Predictions of a model fitted to DFT (not first-principles results)

[ML-r²SCAN] Ba2ScNbO6 (P21/c), temperature: 300: isotopically pure average lattice thermal conductivity at 300 K (r2SCAN, BTE) = 3.16 W/(m K)
[ML-r²SCAN] KTlSiSe3 (C2/m), temperature: 300: isotopically pure average lattice thermal conductivity at 300 K (r2SCAN, BTE) = 0.38 W/(m K)
[ML-r²SCAN] Ca11ScInTe8Se6 (Pna21): isotopically pure average lattice thermal conductivity at 300 K (r2SCAN, BTE) = 1.05 W/(m K)
[ML-r²SCAN] CaSc3V3Zn2O15 (P21/m), T = 300 K: κ_lat without phonon-isotope scattering = 2.20 W/(m K)
[ML-r²SCAN+rVV10] chalcopyrite CuBS2: isotopically pure average lattice thermal conductivity at 300 K (r2SCAN, BTE) = 12.4 W/(m K)
[ML-r²SCAN] Zn4In4PS4N3 (R3m), T = 300 K: κ_lat without phonon-isotope scattering = 13.3 W/(m K)
[ML-r²SCAN+rVV10] ordered MgS0.2Se0.8 (I-4m2), T = 300 K: κ_lat without phonon-isotope scattering = 17.0 W/(m K)
[ML-r²SCAN] C9H12CuN4O6 (C2/c), T = 300 K: κ_lat without phonon-isotope scattering = 1.50 W/(m K)